Estimates, from a fitted model

# ML-estimated lattice component of the thermal conductivity [W/mK]; ML-estimated formation enthalpy [eV/atom]
Ni₃Cs₂Te₂ | 1.18 -0.52
NaSrSb₀.₂As₀.₈ | 1.41 -0.99
Nd₀.₈₅Sb₁₂Os₀.₀₄Fe₃.₉₆ | 1.22 -0.20
Ce₂OSe | 7.6 -2.68
Hg₂Ni₂VSc | 4.37 -0.26
Li₂P₇Ru₁₂ (P6̄, hexagonal) | 3.90 -0.55
Ga2Ca5Sb6 | 1.20 -0.85
AuNiRu | 5.5 0.15
AsCo₂Tm₂ | 6.3 -0.73
YSI | 2.54 -2.09
Cd₀.₀₁₉₂Eu₀.₉₄₀₈Fe₄Sb₁₁.₉₄ | 1.64 -0.21
SmB₂Ir₃ | 12.7 -0.66
RuIrIn₆ | 1.31 -0.24
SnGaSc | 4.67 -0.57
Sr₂GeTe₄ | 0.62 -1.11
BaSn₂.₇Ga₀.₃ | 0.79 -0.53
MgLuNi₂Sb₂ | 2.97 -0.70
RbGeS₂ | 1.10 -0.94
Nb₀.₆₈O₀.₁₂CoSb | 3.56 -0.42
OsSi₃ | 10.7 -0.18
Be₂YbAs₂ | 9.2 -0.75
Sr₀.₉₄Fe₃.₉₂Co₀.₀₈Sb₁₂.₀₈ | 1.70 -0.19
CePt₃B₀.₉₁Si₀.₀₉ | 3.94 -0.90
Cu₂Ga₀.₁Si₀.₉Se₃ | 1.90 -0.39
NbC₀.₀₅Al₀.₉₅Ru₂ (Fm3̄m, cubic) | 7.0 -0.67
FeSb1.8P0.2Te | 1.79 -0.17
CuBaO | 2.81 -1.63
MgTe4FeCu2 | 3.11 -0.33
Na₁.₆₇Ru₀.₃₃Sb | 0.82 -0.39
ReOS (F4̄3m, cubic) | 36.7 -1.00
Nb0.85Co0.97Ni0.03Sb | 3.95 -0.34
Te₃GeAs | 0.78 -0.09